A fitted model's guesses for materials that may not exist (not first-principles results).

Within ML-r2SCAN+rVV10, Rh(111) on TiC(110) (rock salt structure) (remark: this method failed a lab check) is found to have a work of separation of 5.3 J/m².